Task: estimate the ML-DFT (r2SCAN) result for SnNa₂F₆ [P-3m1].
Answer: bulk modulus B_0 39.9 GPa

Task: estimate the ML-DFT (r2SCAN) result for amorphous Zr29Cu14Mo48W9 (remark: a learned potential made the glass).
Answer: per-atom formation energy 0.20 eV per atom

Q: What does ML-r2SCAN+rVV10 with HSE06 band edges give for 1L-MoSe₂/Td-WTe₂ (remark: this method failed a lab check)?
A: The n-type Schottky barrier is 0.84 eV.

Q: What does ML-DFT (r2SCAN) give for the AlIn₂MnO₆(20-23) surface [P-6m2]?
A: The VBM depth below vacuum is 5.36 eV.

Task: estimate the ML-r2SCAN+rVV10 result for the MnP-structured palladium monosilicide (011)–ruthenium (0001) interface (remark: this method failed a lab check).
Answer: work of separation 3.82 J/m2

Task: estimate the ML-r2SCAN with hybrid band edges result for a-Er₀.₇Si₀.₃O₁.₆₅ deposited on 3C-SiC (remark: a learned potential made the glass; this method failed a lab check; 4f levels left out).
Answer: electron tunneling barrier 3.13 eV

Task: estimate the ML-r2SCAN+rVV10 result for WNa₅SbSe₂S₆ [Cm].
Answer: CBM effective mass 1.84 m_e

Task: estimate the ML-DFT (r2SCAN) result for Ir₃₂Mg₄Y₃La₉ [Amm2].
Answer: bulk modulus B_0 180 GPa